README: all listed values are machine-learned estimates of what the stated method would give and should not be cited as calculations or measurements. Some random noise has been added.

[ML-predicted HSE] The binding energy (neutral pair from neutral constituents, positive = bound) for boron in an interstitial position adjacent to a substitutional barium atom in diamond cubic Si is 3.3 eV.
Property: vacancy-dopant cluster binding energy (amount by which the neutral cluster lies below all its isolated neutral parts); system: a vacant site bordered by one Bi and one Zn in substitutional positions in diamond cubic silicon (No. 227); ML-predicted HSE value: about 4.09 eV.
For reference, the ML-predicted HSE cumulative binding energy for a single As2SV defect in α-germanium (remark: all defects neutral) is 5.2 eV.
ML-predicted HSE binding energy (positive if they attract) (between neutral defects) for Pd on Ge's site next to Ru on Si's site in zinc-blende SiGe (F-43m, an ordered alloy): 0.16 eV.
With the ML-predicted HSE functional, the E$_{bind}$ (energy cost of separating the pair) for neutral pair from neutral constituents for substitutional Mg neighboring substitutional Ti (Mg$_\text{Si}$–Ti$_\text{Si}$) in Si-I works out to 1.5 eV.
Turning to a complex of aluminum in an interstitial position and a substitutional strontium impurity in diamond cubic Si, the ML-predicted HSE complex binding energy for neutral defects (energy released on pairing) amounts to about 2.95 eV.
Within the ML-predicted HSE approximation, the binding energy (neutral defects, energy cost of separating the pair) for the C-Ni pair (C_Ge–Ni_i) in diamond-cubic germanium (Fd-3m) takes the value 0.1 eV.
Entry for interstitial F next to a F substitutional in diamond cubic silicon (Fd-3m): ML-predicted HSE E_bind (neutral pair from neutral constituents, positive if bound) = about 2.6 eV.
When the Ni interstitial trapped by a vacant site bordered by four In in substitutional positions in α-Ge (remark: all defects neutral) is treated with ML-predicted HSE, the binding energy of the added interstitial is about 1.3 eV.
Within the ML-predicted HSE approximation, the trapping energy (energy released when the neutral cluster binds one more neutral interstitial) for the O interstitial added to a single SV defect in Si takes the value about 2.5 eV.
The ML-predicted HSE data give the binding energy of the complex (neutral defects, positive if bound) for substitutional gold paired with substitutional gold in Si-I as 0.7 eV.
For the association energy for neutral pair from neutral constituents (energy released on pairing) for a Se dopant on a Ge site next to a Sc dopant on a Ge site in zinc-blende SiGe (ordered arrangement of the alloy atoms), the ML-predicted HSE value is 1.4 eV.
If you need the pairing energy (energy cost of separating the pair) for neutral pair from neutral constituents for a Ba–Ba defect pair (Ba_Si–Ba_Si) in zinc-blende Si0.5Ge0.5 (F-43m, compositionally ordered alloy), ML-predicted HSE gives about 1.6 eV.
ML-predicted HSE | the Ni_Ge–Ru_Ge pair in zinc blende SiGe (ordered alloy) | binding energy (neutral pair from neutral constituents, isolated defects minus complex) | 0.3 eV
Estimated binding energy (neutral pair from neutral constituents, energy cost of separating the pair) for a defect pair of W at the Si position and Y at the Si position in zinc-blende Si0.5Ge0.5 (an ordered alloy) (ML-predicted HSE): about 0.95 eV.
